Predictions of a model fitted to DFT for materials that may not exist (not first-principles results):

Calculations on N on Se's site in KAgSe4 in P212121 with ML-DD-RSH-CAM (remark: further charges may be stable) yield a (0/+) level relative to the valence band maximum of 0.54 eV. With ML-DD-RSH-CAM, we obtain for a fluorine vacancy (VF) in Ca₃HfF₁₀ (calcium hafnium fluoride) in Cmcm (remark: further charges may be stable) a (0/+) level relative to the valence band maximum of 8.97 eV. Calculations on Ge on Ag's site in Ag3VTe4 in P-43m with ML-HSE (remark: further charges may be stable) yield a (0/+) level relative to the valence band maximum of 0.43 eV. With ML-DD-RSH-CAM, we obtain for an oxygen vacancy (VO) in InTaO₄ (indium tantalate) in I4₁md (remark: further charges may be stable) a (0/+) level relative to the valence band maximum of 4.04 eV. Calculations on Te on Mg's site in Mg7ZnTe8 in F-43m with ML-r2SCAN+rVV10 with HSE06 band edges (remark: further charges may be stable) yield a (0/+) level relative to the valence band maximum of 0.79 eV. Calculations on chlorine substituting for oxygen (ClO) in AlNbO₄ (aluminum niobate) in C2/m with ML-HSE (remark: further charges may be stable) yield a (0/+) level relative to the valence band maximum of 4.08 eV. Calculations on a barium vacancy (VBa) in BaGeSe₂ in Pmc2₁ with ML-HSE (remark: further charges may be stable) yield a (0/+) level relative to the valence band maximum of 0.16 eV. With ML-r2SCAN+rVV10 with HSE06 band edges, we obtain for interstitial beryllium (Beᵢ) in Mg₂₀Be₃Zn₂Se₂₅ (magnesium beryllium zinc selenide) in P321 (remark: further charges may be stable) a (0/+) level relative to the valence band maximum of 2.64 eV.